In place of calculations or measurements, all entries below give a machine-learned model's estimate of what the named method would yield. Some random noise has been added.

The ML-predicted HSE06 value of the neutral-pair binding energy for the O_N substitutional defect immediately neighbouring the Ta_B substitutional defect in bulk hexagonal BN is about 1.8 eV.
The ML-predicted HSE06 value of the association energy (energy released on pairing, with all species neutral) for a defect pair in bulk 2H-WS2 with Se at a site normally held by S next to interstitial Zn is 0.3 eV.
Here the pair binding energy (neutral charge states, negative if unbound) for the first-neighbour pair formed by one Nb atom in an interstitial position and vanadium at an interstitial site in polar orthorhombic HfO2 is given by ML-predicted HSE06 as about 1.21 eV.
Entry for a complex of an interstitial F atom and the N_O substitutional defect at nearest-neighbour separation in wurtzite BeO: ML-predicted HSE06 pairing energy (isolated neutral defects minus neutral pair, positive if bound) = 4.1 eV.
With exchange and correlation described by ML-predicted HSE06, the pair binding energy (neutral charge states, negative if unbound) for the Re_Hf substitutional defect adjacent to the As_O substitutional defect in monoclinic HfO2 is 2.3 eV.
In ML-predicted HSE06, the defect-pair binding energy (all species neutral, positive for attraction) associated with Bi occupying one O site immediately neighbouring Nb on the In sublattice in bixbyite In2O3 is -0.4 eV.
Method: ML-predicted HSE06; property: pairwise binding energy; structure: a pair of adjacent defects in zinc-blende AlAs comprising Cd occupying one Al site and substitutional Cl on the As site (remark: all defects neutral); value: 2.8 eV.
For a pair of adjacent defects in α-quartz SiO2 comprising one S atom in place of a host O atom and interstitial Pd, the binding energy (energy released when two neutral defects form a neutral pair) expected from ML-predicted HSE06 is about 0.7 eV.
The ML-predicted HSE06 result for the pair binding energy of Sb occupying one Al site and Au substituting for Al in adjacent positions in the α-Al2O3 lattice (remark: all defects neutral) is about 6.9 eV.
In the ML-predicted HSE06 description of a defect pair in zinc-blende GaAs with interstitial Cl next to one Bi atom in place of a host As atom (remark: all defects neutral), the pair binding energy is about 0.5 eV.
With exchange and correlation described by ML-predicted HSE06, the binding energy for one Si atom in place of a host S atom paired with interstitial O at nearest-neighbour distance in bulk 2H-MoS2 (remark: all defects neutral) is about 2.3 eV.
The value we adopt for the ML-predicted HSE06 pair dissociation energy (energy needed to split the neutral pair into isolated neutral defects) of the nearest-neighbour pair of an extra Sc atom between lattice sites and Nb on the Al sublattice in α-Al2O3 is about 2.2 eV.
Checked the ML-predicted HSE06 pair binding energy (energy of the isolated neutral defects minus that of the neutral pair) for one Sb atom in place of a host Ga atom with vanadium at a site normally held by Ga as its nearest neighbour in zinc-blende GaP and got 1.1 eV.
Going by ML-predicted HSE06, the pairing energy (isolated neutral defects minus neutral pair, positive if bound) for a defect pair in crystalline InGaZnO4, with Ga and Zn ordered in rows with a vacancy on the Ga sublattice next to substitutional Hf on the Ga site should be 3.25 eV.
The short answer is that the ML-predicted HSE06 binding energy (energy released when two neutral defects form a neutral pair) for the As-on-C substitution immediately neighbouring one Nb atom in an interstitial position in 4H-SiC is 0.7 eV.
With exchange and correlation described by ML-predicted HSE06, the defect binding energy (pair and separate parts all uncharged, positive means bound) for Be occupying one Hf site next to the Co_Hf substitutional defect in HfSiO4 (I41/amd) is 0.9 eV.
The table lists the ML-predicted HSE06 neutral complex binding energy for the Zn_i defect in the first coordination shell of an extra O atom between lattice sites in AlAs (F-43m) as 1.9 eV.
